| crystal | space group | functional | remark | result |
|---|---|---|---|---|
| ErOCl | R-3m, No. 166 | ML-r2SCAN+rVV10 | - | B_0 46.6 GPa |
| Ca3AsN(100)/Si(110) interface | - | ML-r2SCAN+rVV10 | this method failed a lab check | interface separation energy 1.69 J/m² |